Estimates for ideal, clean interfaces

formula; method; remark; work of separation W_sep [J/m²]
Cmcm Pd3Te2(010) on Pm-3m PrHg(110); ML-estimated r2SCAN+rVV10; -; 2.23
C2/m Ni3Sn4(20-1) on Pm-3m FeCo(110); ML-estimated r2SCAN+rVV10; -; 3.41
tetragonal BaHI(001) covered by rhombohedral LiPb(10-11); ML-estimated r2SCAN+rVV10; this method failed a lab check: work of separation; 0.27
hexagonal TlInS2(0001) covered by cubic ScPt3(100); ML-estimated r2SCAN+rVV10; this method failed a lab check: work of separation; 1.15